ML-HSE06 gives amorphous Ga24Te76 (remark: a learned potential made the glass) a predicted gap without tail states of 1.32 eV.
ML-HSE06 gives Ge0.18Si0.06Sb0.25Te0.51 glass (remark: a learned potential made the glass) a predicted gap without tail states of 1.28 eV.